A fitted model's guesses for materials that may not exist (not simulated directly)

ML-r2SCAN run on LaMg2Zn2 [I4/mmm] finished: electrical resistivity at 300 K = 22.2 μΩ-cm
ML-PBEsol run on Mn5Ge3 [C2/c, #15] finished: electrical resistivity at 300 K = 111 μΩ-cm
ML-PBEsol + spin-orbit coupling run on SiSbS3 [R3m, #160] finished: electrical resistivity at 300 K = 49 μΩ-cm
ML-r2SCAN run on Sc5Ga2As [P6_3/mmc, #194] finished: electrical resistivity at 300 K = 135 μΩ-cm
ML-PBEsol run on La2Ni2Cu [Cmcm] finished: electrical resistivity at 300 K = 59 μΩ-cm
ML-r2SCAN run on CaRh2Al3 [P6/mmm, #191] finished: electrical resistivity at 300 K = 21.9 μΩ-cm
ML-PBEsol run on Cu4C3 [R-3m] finished: electrical resistivity at 300 K = 10.1 μΩ-cm
ML-PBEsol run on EuRh2P2 [I4/mmm, #139] finished: electrical resistivity at 300 K = 39.8 μΩ-cm
ML-PBEsol run on MnFeNi6 [P4/mmm, #123] finished: electrical resistivity at 300 K = 3.04 μΩ-cm
ML-PBEsol run on Y15Si9C [P6_3mc, #186] finished: electrical resistivity at 300 K = 223 μΩ-cm
ML-r2SCAN run on ZrFe2P2 [P321, #150] finished: electrical resistivity at 300 K = 110 μΩ-cm
ML-r2SCAN run on Hf5V10FeNi9N2 [P6_3/mcm, #193] finished: electrical resistivity at 300 K = 154 μΩ-cm
ML-PBEsol run on Pa2MnCo5B2 [P4/mbm, #127] finished: electrical resistivity at 300 K = 58 μΩ-cm
ML-PBEsol + spin-orbit coupling run on Mg3Zr15Zn2Ir15 [Fm-3m] finished: electrical resistivity at 300 K = 66 μΩ-cm
ML-r2SCAN run on Hf2ZrIn6Pd6 [P21/m] finished: electrical resistivity at 300 K = 36.3 μΩ-cm
ML-r2SCAN run on Ti4N3 [R-3m] finished: electrical resistivity at 300 K = 41.3 μΩ-cm